Calculated results with some random noise added

Calculations on a nearest-neighbor Nb(Mo)–V(S) pair in 2H-MoS2 with approximate DFT-HSE06 yield a binding energy (positive if they attract) (Fermi level at the conduction band's bottom) of -0.37 eV.
Calculations on a nearest-neighbor Sb(Sn)–H(i) pair in cassiterite (SnO2) with approximate DFT-HSE06 yield a binding energy (positive if they attract) (Fermi level at the valence band's top) of -0.36 eV.
With approximate DFT-HSE06, we obtain for Al on Si's site next to In on Si's site in diamond cubic Si (Fd-3m) a binding energy (positive if they attract) (Al_Si(-1) + In_Si(0) + h⁺ → Al_Si–In_Si(0)) of 0.73 eV.
With approximate DFT-HSE06, we obtain for a nearest-neighbor C(O)–Ca(Al) pair in alpha-Al2O3 a binding energy (positive if they attract) (C_O(0) + Ca_Al(-1) → C_O–Ca_Al(-1)) of 0.17 eV.
With approximate DFT-HSE06, we obtain for C on Si's site next to interstitial O in alpha-quartz SiO2 (P3221) a binding energy (positive if they attract) (between neutral defects) of 1.2 eV.
Calculations on a nearest-neighbor Al(Ga)–V(N) pair in wurtzite GaN with approximate DFT-HSE06 yield a binding energy (positive if they attract) (Al_Ga(0) + v_N(+1) → Al_Ga–v_N(+1)) of -0.38 eV.
With approximate DFT-HSE06, we obtain for a nearest-neighbor Sc(Hf)–Ti(Hf) pair in ordered Hf0.5Zr0.5O2 (Pc) (alloy with ordered site occupancy) (remark: the host may rearrange around Sc_Hf–Ti_Hf(+2); the host may rearrange around Sc_Hf(+1)) a binding energy (positive if they attract) (Sc_Hf(+1) + Ti_Hf(+1) → Sc_Hf–Ti_Hf(+2)) of -0.27 eV.
Calculations on a nearest-neighbor Li(Ga)–H(i) pair in β-Ga2O3 (C2/m) with approximate DFT-HSE06 (remark: the host may rearrange around Li_Ga–H_i(+2)) yield a binding energy (positive if they attract) (Li_Ga(+1) + H_i(+1) → Li_Ga–H_i(+2)) of 0.84 eV.
Calculations on a nearest-neighbor Ta(Zr)–O(i) pair in monoclinic ZrO2 with approximate DFT-HSE06 (remark: Ta_Zr–O_i(+1) is lower with its parts further apart) yield a binding energy (positive if they attract) (Ta_Zr(+1) + O_i(0) → Ta_Zr–O_i(+1)) of 0.02 eV.
Calculations on Na on Cu's site next to Na on Cu's site in Cu2O (Pn-3m) with approximate DFT-HSE06 yield a binding energy (positive if they attract) (Na_Cu(0) + Na_Cu(0) → Na_Cu–Na_Cu(0)) of 0.17 eV.
Calculations on a nearest-neighbor B(Al)–C(N) pair in wurtzite AlN (P63mc) with approximate DFT-HSE06 yield a binding energy (positive if they attract) (B_Al(0) + C_N(0) → B_Al–C_N(0)) of 0.77 eV.
With approximate DFT-HSE06, we obtain for a nearest-neighbor As(Te)–Ga(Cd) pair in zinc-blende CdTe (F-43m) (remark: the host may rearrange around As_Te(+1)) a binding energy (positive if they attract) (Fermi level at the valence band's top) of 0.48 eV.
Calculations on a nearest-neighbor N(O)–N(O) pair in polar orthorhombic HfO2 (Pca21) with approximate DFT-HSE06 yield a binding energy (positive if they attract) (N_O(0) + N_O(+1) → N_O–N_O(+1)) of 2.7 eV.
Calculations on a nearest-neighbor Mg(In)–S(P) pair in zinc-blende InP with approximate DFT-HSE06 yield a binding energy (positive if they attract) (Mg_In(-1) + S_P(+1) → Mg_In–S_P(0)) of 0.53 eV.
With approximate DFT-HSE06, we obtain for Sn on Zn's site next to a vacancy of O in wurtzite ZnO (P63mc) a binding energy (positive if they attract) (Sn_Zn(+2) + v_O(0) → Sn_Zn–v_O(+2)) of 1.47 eV.
With approximate DFT-HSE06, we obtain for Na on Mg's site next to Ti on Mg's site in MgO (Fm-3m) a binding energy (positive if they attract) (Na_Mg(-1) + Ti_Mg(0) → Na_Mg–Ti_Mg(-1)) of 0.09 eV.
With approximate DFT-HSE06, we obtain for a nearest-neighbor Al(B)–V(B) pair in h-BN (P63/mmc) (remark: Al_B–v_B(0) has rearranged away from the named sites; v_B can rearrange into a lower defect) a binding energy (positive if they attract) (Al_B(0) + v_B(0) → Al_B–v_B(0)) of 2.49 eV.
Calculations on As on Ge's site next to As on Ge's site in rutile GeO2 (P42/mnm) with approximate DFT-HSE06 yield a binding energy (positive if they attract) (As_Ge(-1) + As_Ge(+1) → As_Ge–As_Ge(0)) of 0.54 eV.
With approximate DFT-HSE06, we obtain for a nearest-neighbor As(Si)–P(Ge) pair in zinc-blende Si0.5Ge0.5 (alloy with ordered site occupancy) (remark: As_Si–P_Ge can rearrange into a lower defect) a binding energy (positive if they attract) (As_Si(+1) + P_Ge(+1) + 2 e⁻ → As_Si–P_Ge(0)) of 0.08 eV.
Calculations on a nearest-neighbor N(C)–V(Si) pair in 4H-SiC with approximate DFT-HSE06 (remark: N_C–v_Si can rearrange into a lower defect; v_Si(-4) may not be converged; v_Si can rearrange into a lower defect) yield a binding energy (positive if they attract) (N_C(+1) + v_Si(-4) → N_C–v_Si(-3)) of 3.4 eV.
With approximate DFT-HSE06, we obtain for Ge on Y's site next to Ge on Y's site in cubic Y2O3 (Ia-3) a binding energy (positive if they attract) (between neutral defects) of 2.49 eV.
Calculations on a nearest-neighbor O(C)–V(C) pair in C (Fd-3m) with approximate DFT-HSE06 yield a binding energy (positive if they attract) (between neutral defects) of 4.57 eV.
With approximate DFT-HSE06, we obtain for a nearest-neighbor C(O)–Ge(In) pair in bixbyite In2O3 (Ia-3) a binding energy (positive if they attract) (between neutral defects) of 1.48 eV.